Machine-learning estimates for known or invented materials

[ML-r²SCAN with HSE06 band edges] Ba3(BO3)P (space group P63/mmc), Fe on B's site, in the growth that favours it most (remark: further charges may be stable): formation energy ΔEf with the Fermi level at the center of the bandgap = 1.03 eV
[ML-r²SCAN+rVV10 with HSE06 band edges] InSiTe3 (space group C2/m), H in an interstitial position (H_i), in the growth that favours it most (remark: further charges may be stable): formation energy ΔEf with the Fermi level at the center of the bandgap = 1.36 eV
[ML-r²SCAN with HSE06 band edges] Sr5Ca6Ge3S17 (space group P21), Ge-on-Sr antisite defect (Ge_Sr), in the growth that favours it most (remark: further charges may be stable): formation energy ΔEf with the Fermi level at the center of the bandgap = 0.81 eV
[ML-r²SCAN with HSE06 band edges] BaSn2O3 (space group Pnma), vacant O site (Va_O), in the growth that favours it most (remark: further charges may be stable): formation energy ΔEf with the Fermi level at the center of the bandgap = 0.93 eV
[ML-r²SCAN with HSE06 band edges] MgSc2Se4 (space group Fd-3m), Br on Se's site, in the growth that favours it most (remark: further charges may be stable): formation energy ΔEf with the Fermi level at the center of the bandgap = -0.31 eV
[ML-r²SCAN with HSE06 band edges] BaIn2O4 (space group P21/m), Zn incorporated on the In sublattice (Zn_In), in the growth that favours it most (remark: further charges may be stable): formation energy ΔEf with the Fermi level at the center of the bandgap = 0.76 eV
[an ML model of the study of a defect (r²SCAN, against HSE06's band edges)] HfNH (space group Pnma), C incorporated on the N sublattice (C_N) (remark: further charges may be stable): formation energy of the defect with the Fermi level at mid-gap, under growth conditions that favour it = 1.38 eV
[ML-r²SCAN with HSE06 band edges] Sr3Ir(CN)3 (space group P63/m), vacant C site (Va_C), in the growth that favours it most (remark: further charges may be stable): formation energy ΔEf with the Fermi level at the center of the bandgap = 1.03 eV
[ML-r²SCAN with HSE06 band edges] dibarium trisilicate (space group P21/c), N incorporated on the O sublattice (N_O), in the growth that favours it most (remark: further charges may be stable): formation energy ΔEf with the Fermi level at the center of the bandgap = 1.60 eV
[ML-r²SCAN with HSE06 band edges] BaSi2O2N2 (space group Pbcn), Al incorporated on the Si sublattice (Al_Si), in the growth that favours it most (remark: further charges may be stable): formation energy ΔEf with the Fermi level at the center of the bandgap = 1.46 eV
[an ML model of the study of a defect (r²SCAN, against HSE06's band edges, with one trapped carrier's self-interaction removed)] Lu6WO12 (space group R-3), H in an interstitial position (H_i) (remark: further charges may be stable): formation energy of the defect with the Fermi level at mid-gap, under growth conditions that favour it = 0.37 eV
[ML-r²SCAN with HSE06 band edges] cubic zirconium oxysulfide, Nb incorporated on the Zr sublattice (Nb_Zr), in the growth that favours it most (remark: further charges may be stable): formation energy ΔEf with the Fermi level at the center of the bandgap = 1.15 eV
[ML-r²SCAN+rVV10 with HSE06 band edges] BaAgSb (space group P63/mmc), As incorporated on the Sb sublattice (As_Sb), in the growth that favours it most (remark: further charges may be stable): formation energy ΔEf with the Fermi level at the center of the bandgap = 0.08 eV
[ML-r²SCAN+rVV10 with HSE06 band edges] In7AlAs8 (space group F-43m), native Al interstitial (Al_i), in the growth that favours it most (remark: further charges may be stable): formation energy ΔEf with the Fermi level at the center of the bandgap = 1.98 eV
[ML-r²SCAN with HSE06 band edges] copper aluminum disulfide (space group I-42d), Mg incorporated on the Cu sublattice (Mg_Cu), in the growth that favours it most (remark: further charges may be stable): formation energy ΔEf with the Fermi level at the center of the bandgap = 0.80 eV
[ML-r²SCAN+rVV10 with HSE06 band edges] KAgO (space group I4/mmm), native O interstitial (O_i), in the growth that favours it most (remark: further charges may be stable): formation energy ΔEf with the Fermi level at the center of the bandgap = 1.53 eV
[ML-r²SCAN+rVV10 with HSE06 band edges] molybdenum disulfide (space group P63/mmc), Si incorporated on the Mo sublattice (Si_Mo), in the growth that favours it most (remark: further charges may be stable): formation energy ΔEf with the Fermi level at the center of the bandgap = 2.46 eV
[ML-r²SCAN with HSE06 band edges] Al2SiHg3Te2Se2 (space group C2), Si-on-Al antisite defect (Si_Al), in the growth that favours it most (remark: further charges may be stable): formation energy ΔEf with the Fermi level at the center of the bandgap = 0.47 eV
[ML-r²SCAN with HSE06 band edges] TlNpF5 (space group Immm), vacant Tl site (Va_Tl), in the growth that favours it most (remark: further charges may be stable): formation energy ΔEf with the Fermi level at the center of the bandgap = 0.24 eV
[ML-r²SCAN with HSE06 band edges] lanthanum niobate (space group C2/c), Ti incorporated on the Nb sublattice (Ti_Nb), in the growth that favours it most (remark: further charges may be stable): formation energy ΔEf with the Fermi level at the center of the bandgap = -0.43 eV
[ML-r²SCAN+rVV10 with HSE06 band edges] AgCuZnSiTe4 (space group I-4), Ti incorporated on the Zn sublattice (Ti_Zn), in the growth that favours it most (remark: further charges may be stable): formation energy ΔEf with the Fermi level at the center of the bandgap = 1.35 eV
[ML-r²SCAN+rVV10 with HSE06 band edges] La2Y2Mg4Te5S5 (space group Pm), vacant Te site (Va_Te), in the growth that favours it most (remark: further charges may be stable): formation energy ΔEf with the Fermi level at the center of the bandgap = 0.74 eV
[ML-r²SCAN with HSE06 band edges] Ga3AlN4 (space group Pm), Zn incorporated on the Ga sublattice (Zn_Ga), in the growth that favours it most (remark: further charges may be stable): formation energy ΔEf with the Fermi level at the center of the bandgap = 1.34 eV
[an ML model of the study of a defect (r²SCAN, against HSE06's band edges)] GaAlSbAs (space group R3m), interstitial B (remark: further charges may be stable): formation energy of the defect with the Fermi level at mid-gap, under growth conditions that favour it = 3.81 eV